# Neural-network predictions for materials that may not exist (not simulated directly)

Ba<sub>2</sub>Zn in I4/mmm by ML-r2SCAN+rVV10 => interband ε2 (0.5 eV) 30.4
Na3ScCdTe4 in R-3m by ML-r2SCAN+rVV10 and r2SCAN => electron polaron mass 1.36 m_e
Ca<sub>2</sub>Te<sub>5</sub>Zn<sub>5</sub> in R-3 by ML-r2SCAN meta-GGA => volume 27.7 Å³/atom
Sb2S3 in P21/m by ML-HSE06 hybrid DFT => estimated least direct gap 1.32 eV
Y2Nb2N3 in R-3m by ML-r2SCAN meta-GGA => volume 14.0 Å³/atom
Ti11Ge8 in Pnma by ML-r2SCAN meta-GGA => Poisson ratio 0.232
MgMnTi<sub>3</sub>O<sub>8</sub> in Pmn2<sub>1</sub> by ML-r2SCAN+U => mean phonon frequency 380 cm-1
Sc<sub>6</sub>Sn<sub>5</sub> in Ibam by ML-r2SCAN meta-GGA => elastic constant (C44) 41.9 GPa
AgScSiSe<sub>4</sub> in I-4 by ML-r2SCAN+rVV10 shifted to the HSE06 gap => refractive index at 589 nm (across c) 2.71
Ta<sub>6</sub>Nb<sub>11</sub>Cr<sub>2</sub>Co<sub>4</sub>Sn<sub>3</sub> in C2/m by ML-r2SCAN meta-GGA => interband ε2 (1 eV) 48.8
ZnAg<sub>3</sub>SnP<sub>11</sub> in C2 by ML-r2SCAN meta-GGA => longitudinal sound speed 5.12 km/s
SrGd2O4 in Pnma, Mn on Gd's site, in the growth that favours it most by ML-r2SCAN with HSE06 band edges (remark: further charges may be stable) => formation energy with Fermi level at valence band top (charge +1) -0.84 eV